Within ML-HSE06, CsRbFr4Bi2 (P-6m2) is found to have an estimated E_gap of 0.2 eV.
A dilute Ir impurity in Ni (Im-3m, no. 229) was studied in ML-r2SCAN, where its solution enthalpy referenced to the pure solute element equals 0.2 eV.
Within ML-r2SCAN+rVV10, amorphous Si42H28C30 at 2.187 g/cm³ (remark: a learned potential made the glass) is found to have a formation energy of 0.1 eV/atom.
Within ML-r2SCAN, glassy Sr0.49Al0.28Si0.23O1.37 (remark: a learned potential made the glass) is found to have an estimated Eg including tail states of 3.9 eV.